Surrogate-model predictions

| compound | symmetry | system | functional | result |
|---|---|---|---|---|
| beta-Ga2O3 | - | one Cu atom in an interstitial position and the Be_Ga substitutional defect side by side | ML-estimated HSE06 | binding energy (positive if they attract) (Be_Ga(0) + Cu_i(+2) → Be_Ga–Cu_i(+2)) 1 eV |
| 4H-SiC | - | single Cu interstitial in the first coordination shell of Br at a site normally held by Si | ML-HSE06 | pair binding energy (Br_Si(-1) + Cu_i(-1) → Br_Si–Cu_i(-2)) 0.86 eV |
| α-quartz SiO2 | P3221 | Cu_i-K_i pair | ML-HSE06 | neutral complex dissociation energy 4.17 eV |
| ferroelectric orthorhombic HfO2 | - | Ta at a Hf site next to Ti replacing a Hf atom | ML-estimated HSE06 | complex binding energy, Ta_Hf(+1) + Ti_Hf(+1) → Ta_Hf–Ti_Hf(+2) 0.03 eV |